Machine-learning estimates, not calculations

With ML-r2SCAN+rVV10, we obtain for Pm-3m CoAl(110) on P-3m1 CaI2(0001) (remark: this method failed a lab check: work of separation) a separation work of 0.19 J/m². With ML-r2SCAN+rVV10, we obtain for Ta2GaC(0001) with a WTe2(001) overlayer a separation work of 1.66 J/m². With ML-r2SCAN+rVV10, we obtain for Rh(111) with a Sn(101) overlayer a separation work of 3.23 J/m². Calculations on SnO2(100) with a Pt5Se4(001) overlayer with ML-r2SCAN+rVV10 (remark: this method failed a lab check: work of separation) yield a separation work of 0.64 J/m².